Estimated by a model fitted to DFT

Q: What does estimated HSE06 give for Sn on Si's site next to interstitial Be in α-quartz SiO2?
A: The neutral binding energy is 2.16 eV.

Task: estimate the surrogate HSE06 result for a complex of an extra Li atom between lattice sites and P at a site normally held by W at nearest-neighbour separation in tungstenite (WS2) (space group P63/mmc).
Answer: Fermi-level-dependent binding energy at the conduction band's bottom 0.74 eV

Task: estimate the estimated HSE06 result for the Zn_Zr substitutional defect directly beside Be substituting for Zr in HfZrO4 (space group Pc) (an ordered alloy).
Answer: neutral binding energy 1.62 eV

Q: What does surrogate HSE06 give for a complex of interstitial F and Mg occupying one Al site at nearest-neighbour separation in θ-Al2O3?
A: The binding energy associated with Mg_Al(-1) + F_i(+1) → Mg_Al–F_i(0) is 1.15 eV.

Q: What does ML-predicted HSE06 give for Y on Ga's site next to interstitial Cu in wurtzite GaN?
A: The binding energy of the complex formed via Y_Ga(0) + Cu_i(-1) → Y_Ga–Cu_i(-1) is 0.43 eV.

Task: estimate the surrogate HSE06 result for the Be interstitial immediately neighbouring the O_i defect in monoclinic ZrO2 (space group P21/c).
Answer: binding energy in the neutral charge state 5.07 eV

Q: What does ML-HSE06 give for the Ca_Ga-Sn_Ga complex in β-Ga2O3?
A: The reaction energy gain for Ca_Ga(-1) + Sn_Ga(+1) → Ca_Ga–Sn_Ga(0) is 0.42 eV.

Q: What does surrogate HSE06 give for substitutional Si on the C site and B substituting for C side by side in C (space group Fd-3m)?
A: The binding energy for B_C(-1) + Si_C(0) + 2 h⁺ → B_C–Si_C(+1) is 0.58 eV.

Q: What does estimated HSE06 give for the Be_i-Cr_i pair in periclase (MgO)?
A: The binding energy (positive if they attract) (Fermi level at mid-gap) is -0.56 eV.

Q: What does ML-HSE06 give for Li on Si's site next to Si on N's site in β-Si3N4?
A: The reaction energy gain for Li_Si(-3) + Si_N(+1) → Li_Si–Si_N(-2) is 2.97 eV.

Q: What does estimated HSE give for Si on B's site next to interstitial vanadium (V, which isn't a vacancy) in cubic BAs (space group F-43m)?
A: The E$_b$ ((Si$_{B}$–vanadium$_{i}$)$^{•}$ from Si$_{B}^{•}$ + vanadium$_{i}^{×}$, positive means attraction) is 0.16 eV.

Q: What does estimated HSE06 give for an interstitial Ni atom paired with the Hf_In substitutional defect at nearest-neighbour distance in bixbyite In2O3 (space group Ia-3)?
A: The energy gain upon Hf_In(+1) + Ni_i(+1) → Hf_In–Ni_i(+2) is -0.47 eV.